Machine-learning estimates for real and hypothetical materials (not simulated directly)

CaBe$_{11}$Bi$_3$Sb$_3$P$_{16}$ (space group I$\bar{4}$, tetragonal), neutral P monovacancy, P-rich growth conditions / ML-r²SCAN / defect formation energy 1.26 eV
InP/In$_x$Al$_{1-x}$As (x = 0.3125) heterojunction on GaAs(001) / ML-HSE06 + SOC (remark: this method failed a lab check) / electron barrier from the first layer into the second 0.42 eV
Hf2ON2 (space group I4/mmm), C on N's site / ML-HSE06 (remark: further charges may be stable) / transition level above valence band (0/-1) 1.04 eV
crystalline Hf$_3$PtC$_4$/ZrO$_2$, with 7 O/nm² at the interface / ML-r²SCAN (remark: a learned potential made the glass; this method failed a lab check) / effective work function 3.77 eV